Learned estimates of DFT results for materials that may not exist.

Si0.34375Ge0.65625/Si0.21875Ge0.6875Sn0.09375 on Si(110) / ML-HSE06 + SOC (remark: this method failed a lab check) / VBO (Si0.34375Ge0.65625 − Si0.21875Ge0.6875Sn0.09375): -0.36 eV
a-Al2O3 with a crystalline Nb3Cr overlayer / ML-r²SCAN (remark: a learned potential made the glass) / W_sep (unrelaxed): 3.06 J/m2
monoclinic Ga5AuTe8 (C2, no. 5) / ML-r2SCAN+rVV10 / rigidity modulus: 20.5 GPa
Pb2MnCdO6 (R3) / ML-HSE06 / predicted band-gap energy: 0.78 eV
non-crystalline Sn0.24Ge0.29Te0.32S0.15 / ML-r²SCAN (remark: a learned potential made the glass) / static dielectric constant: 37.2
1L-SnS/RhTe2 interface / ML-r2SCAN+rVV10 with HSE06 band edges (remark: this method failed a lab check) / barrier height ΦBn: 1.53 eV
non-crystalline Al0.49Ti0.28Zr0.23O1.755 / ML-r2SCAN+rVV10 (remark: a learned potential made the glass) / Young's modulus: 142 GPa
TiNbSe4 homobilayer / ML-r2SCAN+rVV10 (remark: this method failed a lab check) / work of separation W_sep: 0.356 J/m2
a-Al2O3 with an AlPb overlayer / ML-r²SCAN (remark: a learned potential made the glass; this method failed a lab check) / Φm,eff: 3.82 eV
(010)-oriented orthorhombic Be2Ru2Th surface (Fddd, no. 70) / ML-r²SCAN / work function: 4.00 eV
GdSi on 4H-SiC(0001) / ML-r²SCAN / interface energy E_int: 1.94 J/m2
(100)-oriented orthorhombic Pb3CuLaSr3Se8 surface (Cmm2, no. 35) / ML-r2SCAN+rVV10 / γ_surf: 0.57 J/m2
1L-PdS2/ZrSiSe interface / ML-r2SCAN+rVV10 with HSE06 band edges (remark: this method failed a lab check) / barrier height ΦBn: 0.92 eV
orthorhombic AuNi2Pd (Pmmn, no. 59) / ML-r²SCAN / predicted band-gap energy: 0.00 eV
triclinic AuTe6Br2 (P-1, no. 2) / ML-r2SCAN+rVV10 / effective mass of holes: 0.77 m_0
Bi2Zn(SeO3)4 (C2/c) / ML-r2SCAN and HSE06 / static dielectric constant ε0: 15.7